Task: estimate the ML-HSE06 hybrid DFT result for As1 Li1 O4 Sr1 in P31c, no. 159.
Answer: high-frequency dielectric constant 2.70

Task: estimate the ML-r2SCAN and r2SCAN+rVV10 result for Bi1 Sb1 Te3 in P2/m, no. 10.
Answer: high-frequency dielectric constant 28.7

Task: estimate the ML-r2SCAN meta-GGA result for Sr6(LaP4O16)(PO4) in I-4c2.
Answer: high-frequency dielectric constant 2.86

Task: estimate the ML-r2SCAN meta-GGA result for In1 O6 Te1 Y1 in P-31c, no. 163.
Answer: high-frequency dielectric constant 3.72

Q: What does ML-HSE06 hybrid DFT give for Cu2 Ge1 Hf1 Se6 in P21/c, no. 14?
A: The high-frequency dielectric constant is 9.3.

Q: What does ML-r2SCAN meta-GGA give for CsAlSnS4 in I-4?
A: The ion-clamped dielectric constant (r²SCAN) is 3.95.

Q: What does ML-r2SCAN+U and HSE06 give for Co3 Ga4 Nb2 O20 Sr6 in R3m, no. 160?
A: The high-frequency dielectric constant is 4.12.

Q: What does ML-HSE06 hybrid DFT give for Sr5CaIr4O18 in P-1?
A: The high-frequency dielectric constant is 5.35.

Task: estimate the ML-r2SCAN meta-GGA result for Ga2 H8 Mg1 in P-3m1, no. 164.
Answer: ion-clamped dielectric constant (r²SCAN) 3.03

Task: estimate the ML-r2SCAN meta-GGA result for O7 P1 Y3 in R3m, no. 160.
Answer: high-frequency dielectric constant 3.29

Q: What does ML-r2SCAN and r2SCAN+rVV10 give for ZrCrS6 in Pm?
A: The high-frequency dielectric constant is 9.0.

Task: estimate the ML-r2SCAN meta-GGA result for Ba7 Nb16 O48 Sr1 in Fmm2, no. 42.
Answer: high-frequency dielectric constant 4.64

Task: estimate the ML-r2SCAN meta-GGA result for Mg38 S6 Se31 Te1 in P-6, no. 174.
Answer: ion-clamped dielectric constant (r²SCAN) 4.83

Task: estimate the ML-r2SCAN meta-GGA result for TlCuZn10S12 in Pmna.
Answer: ion-clamped dielectric constant (r²SCAN) 6.50

Q: What does ML-r2SCAN and r2SCAN+rVV10 give for Al4 As8 Se9 Sn2 Zn1 in C2/m, no. 12?
A: The high-frequency dielectric constant is 8.5.

Q: What does ML-HSE06, on the structure from r2SCAN+rVV10 give for Na1 Pa1 S3 in R-3, no. 148?
A: The HSE06 electronic dielectric constant is 5.25.